Estimated by a model fitted to DFT

compound	functional	remark	result
hexagonal Na₃Sb(0001) on hexagonal GaN(101̄0)	ML-r²SCAN+rVV10	-	separation work 0.91 J/m²
cubic Al(110) on monoclinic SrNb₂O₆(010)	ML-r²SCAN+rVV10	this method failed a lab check: work of separation	separation work 1.36 J/m²
Pt₃Sn(111) coating on Na₂O(110)	ML-r²SCAN+rVV10	this method failed a lab check: a work of adhesion's change between two substrates	ideal work of separation (W_sep) 1.16 J/m²
Pmmn Ag3Sn(001) on R-3m CaGa2As2(10-14)	ML-r²SCAN+rVV10	this method failed a lab check: work of separation	separation work 0.94 J/m²
orthorhombic K₂S₃(010) on tetragonal Zr₃GeO₈(001)	ML-r²SCAN+rVV10	-	separation work 0.64 J/m²
cubic MgO(100) on cubic BaSnO₃(110)	ML-r²SCAN+rVV10	-	separation work 0.9 J/m²
Al(001) on Si-ended W5Si3(110) (W5Si3 structure)	ML-r²SCAN+rVV10	this method has passed no lab check, and failed one on pairs that react	ideal work of separation (W_sep) 2.1 J/m²
tetragonal Fe₂B(101) on rhombohedral RbDyS₂(101̄1)	ML-r²SCAN+rVV10	this method failed a lab check: work of separation	separation work 1.09 J/m²
Na(110) coating on AlF₃(112̄0)	ML-r²SCAN+rVV10	this method failed a lab check: a work of adhesion's change between two substrates	ideal work of separation (W_sep) 0.58 J/m²
cubic FeRh(110) on orthorhombic SrSn(001)	ML-r²SCAN+rVV10	-	separation work 1.93 J/m²
monoclinic Ga₂Se₃(010) on monoclinic Cu₂GeSe₃(010)	ML-r²SCAN+rVV10	-	separation work 1.03 J/m²
tetragonal Ta₂Ni(110) on cubic Ni(100)	ML-r²SCAN+rVV10	-	separation work 5.5 J/m²